At the ML-r2SCAN meta-GGA level, Th3GaC2 (space group P321) shows a vibrational Helmholtz free energy at 298 K of -24 meV atom⁻¹.
According to ML-r2SCAN+rVV10, MgZn2Be2Te5 (space group C2) has a vibrational Helmholtz free energy at 298 K of -21 meV atom⁻¹.
According to ML-r2SCAN+rVV10, NaCsTe (space group Pnma) has a vibrational Helmholtz free energy at 298 K of -75 meV atom⁻¹.
At the ML-r2SCAN meta-GGA level, FeMn3 (space group Pm-3m) shows a vibrational Helmholtz free energy at 298 K of -6 meV atom⁻¹.
According to ML-r2SCAN+U, Ca5Cr3O12Br (space group P1) has a vibrational Helmholtz free energy at 298 K of 32 meV atom⁻¹.
At the ML-r2SCAN meta-GGA level, Nb2MgC3 (space group P-3m1) shows a vibrational Helmholtz free energy at 298 K of 55 meV atom⁻¹.
At the ML-r2SCAN+rVV10 level, HgC4O2H4Cl2 (space group Imma) shows a vibrational Helmholtz free energy at 298 K of 136 meV atom⁻¹.
At the ML-r2SCAN+rVV10 level, SiAs4Pb3 (space group Ibca) shows a vibrational Helmholtz free energy at 298 K of -52 meV atom⁻¹.
At the ML-r2SCAN meta-GGA level, Na5Cd2Se4Br (space group I4mm) shows a vibrational Helmholtz free energy at 298 K of -47 meV atom⁻¹.
At the ML-r2SCAN meta-GGA level, Na5Lu4Si4O16F (space group I-4) shows a vibrational Helmholtz free energy at 298 K of 45 meV atom⁻¹.
At the ML-r2SCAN meta-GGA level, Na2SrOsO6 (space group P21/c) shows a vibrational Helmholtz free energy at 298 K of 26 meV atom⁻¹.
At the ML-r2SCAN meta-GGA level, Sr4Pm6F19 (space group I23) shows a vibrational Helmholtz free energy at 298 K of -9 meV atom⁻¹.
According to ML-r2SCAN+rVV10, Ba2GaSbS5 (space group Pnma) has a vibrational Helmholtz free energy at 298 K of -26 meV atom⁻¹.
According to ML-r2SCAN meta-GGA, Y3RhO6 (space group R-3) has a vibrational Helmholtz free energy at 298 K of 37 meV atom⁻¹.
At the ML-r2SCAN meta-GGA level, NaIn(CN2)2 (space group Fd-3m) shows a vibrational Helmholtz free energy at 298 K of 72 meV atom⁻¹.
According to ML-r2SCAN+rVV10, InGa2Sb3 (space group F-43m) has a vibrational Helmholtz free energy at 298 K of -43 meV atom⁻¹.